{"compound": "PbVO3", "space_group": "R-3", "system": "Pb and V on each other's sites, charge: 0", "method": "ML-r2SCAN+U", "swap energy ΔE_swap for two nearby atoms [eV]": 2.37}
{"compound": "amorphous SiO2/HfO2 with an oxide layer of 50% W and 50% Zr", "method": "ML-DFT-r2SCAN", "remark": "a learned potential made the glass; this method failed a lab check; the HfO2 is largely crystalline", "threshold voltage shift ΔVth [V]": -0.150}
{"compound": "YWN2", "space_group": "Pnma", "system": "(011) surface", "method": "ML-r2SCAN+rVV10", "work function φ [eV]": 2.41}
{"compound": "platinum dioxide (PtO2)", "space_group": "P23", "method": "ML-r2SCAN+U", "remark": "without LO-TO splitting", "highest-frequency Γ mode without LO–TO splitting [1/cm]": 691}